Machine-learning estimates, not calculations

N on O's site next to interstitial Na in monoclinic HfO2 in P21/c was studied in estimated HSE06, where its binding energy associated with N_O(+4) + Na_i(+1) → N_O–Na_i(+5) equals -0.46 eV.
Within ML-estimated HSE06, a Be_Al substitution next to N at an O site in θ-Al2O3 is found to have a binding energy evaluated at the conduction band's bottom of -0.96 eV.
Substitutional W on the Zr site and F substituting for O on neighbouring sites in baddeleyite (ZrO2) was studied in ML-estimated HSE06, where its complex binding energy with E_F at the host's own trapped hole's level equals -0.38 eV.
Within ML-estimated HSE06, magnesium replacing a gallium atom next to a potassium interstitial in wurtzite GaN in P63mc is found to have an equilibrium binding energy at the conduction band's bottom of 0.67 eV.
Within ML-HSE06, one Ge atom in place of a host Si atom immediately neighbouring substitutional Cd on the Si site in alpha-quartz SiO2 in P3221 is found to have a binding energy (positive if they attract) (Cd_Si(+1) + Ge_Si(0) → Cd_Si–Ge_Si(+1)) of 0.21 eV.
Y at a Ga site beside a Be atom occupying a Ga site in beta-Ga2O3 was studied in ML-predicted HSE06, where its association energy for Be_Ga(-1) + Y_Ga(0) → Be_Ga–Y_Ga(-1) equals 0.26 eV.
Ti occupying one Si site adjacent to C substituting for Si in 4H-SiC was studied in ML-estimated HSE06, where its charge-conserving binding energy for C_Si(0) + Ti_Si(0) → C_Si–Ti_Si(0) equals 0.07 eV.
Substitutional Ca on the Si site as a nearest neighbour of Al occupying one Si site in β-Si3N4 in P63/m was studied in surrogate HSE06, where its Fermi-level-dependent binding energy at mid-gap equals -1.31 eV.
A nearest-neighbor pair of an O_i interstitial and I at an O site in bixbyite In2O3 was studied in surrogate HSE06, where its pair binding energy at total charge -1 equals 1.39 eV.